| formula | space group | case | method | remark | result |
|---|---|---|---|---|---|
| ZnIn4As4Te | Cc | - | ML-r²SCAN | - | high-frequency dielectric constant 12.1 |
| monoclinic Pr3ZrInGaFe4 | P2/c, monoclinic | - | ML-r²SCAN | - | bulk modulus K 69 GPa |
| Tl2GeSe | P-4m2 | - | ML-HSEsol | without LO-TO splitting | ω_max(Γ) 184 1/cm |
| junction between Ga0.5In0.5P and Ga0.5625Al0.4375As, strained to InP (110) | - | - | ML-HSE06 + spin-orbit coupling | this method failed a lab check | barrier height for holes going from In0.5Ga0.5P to Al0.4375Ga0.5625As -0.21 eV |
| monoclinic La4MgAg | P21/m, monoclinic | - | ML-r²SCAN | - | Drude plasma energy ħΩ_p 2.36 eV |
| orthorhombic Ca3AlAs3 | Pnma, orthorhombic | (100)-oriented surface, from the bulk band edges | ML-r²SCAN+rVV10 | - | E_vac − E_VBM 3.50 eV |
| WRh3 on ZnSe(001) | - | - | ML-r²SCAN with HSE06 band edges | this method failed a lab check | ΦBn 1.45 eV |
| rhombohedral Lu14Sc7ZnCo2Pd14 | R-3m, rhombohedral | (0001)-oriented surface | an ML model of the study of adsorption in HSE06+D4 (starting from r²SCAN's structures) | - | N* adsorption energy ΔE_ads (hybrid DFT, HSE06+D4) -1.95 eV |
| monoclinic K2PbSnI2Cl4 | P21/c, monoclinic | substitutional sulfur on the chlorine site | an ML model of the study of a defect (r²SCAN+rVV10, against HSE06's band edges, with one trapped carrier's self-interaction removed) | further charges may be stable | ΔEf of the defect at midgap under optimal growth conditions for its formation 0.04 eV |
| rhombohedral LiHfV2N4 | R-3m, rhombohedral | (10-17)-oriented surface | ML-r²SCAN | - | surface formation energy 1.20 J m-2 |
| triclinic W2MoO7 | P-1, triclinic | - | ML-r²SCAN+U | - | effective mass of electrons 1.06 m₀ |
| Ti26.3Hf7O66.7 glass | - | - | ML-r²SCAN+rVV10 | a learned potential made the glass | density ρ 5.21 g/cc |
| Hg2As3I | C2/c | - | ML-r²SCAN and r²SCAN+rVV10 | - | static dielectric constant ε0 21.0 |
| KSn2Se4Br | P21/c | - | ML-HSE06 | - | estimated energy gap 2.04 eV |
| monoclinic RbReO4 | P21/c, monoclinic | - | ML-r²SCAN | - | effective mass of electrons 10.2 m₀ |
| Tl3V deposited on a-Al2O3 | - | - | ML-r²SCAN | a learned potential made the glass | work of adhesion Wad for rigid separation 0.39 J m-2 |
| orthorhombic V4AuAl3 | Immm, orthorhombic | (001)-oriented surface | ML-r²SCAN | - | surface formation energy 1.85 J m-2 |
| Ta3C2P | R3m | (11-20) surface | ML-RPBE | - | RPBE-calculated adsorption energy E_ads for NH2 -1.25 eV |
| rhombohedral Y8Cu4Ni3Pd | R-3m, rhombohedral | - | ML-r²SCAN | - | shear modulus 30.0 GPa |
| Rh | - | tin dissolved at low concentration | ML-r²SCAN | - | solution energy relative to the elemental solute -0.70 eV |
| Li13MgScHf6N14 | P3 | neutral N vacancy, N-rich | ML-r²SCAN | - | defect formation energy 4.65 eV |
| orthorhombic Y6Ir5 | Immm, orthorhombic | - | ML-r²SCAN | - | Drude plasma energy ħΩ_p 3.89 eV |
| triclinic ordered Ba0.125Ca0.875LiGaN2 | P-1, triclinic | - | ML-r²SCAN | - | ΔHf -0.81 eV per atom |
| Ti18.9Si11.2Ba4.9O65 glass | - | - | ML-r²SCAN+rVV10 | a learned potential made the glass | density ρ 3.62 g/cc |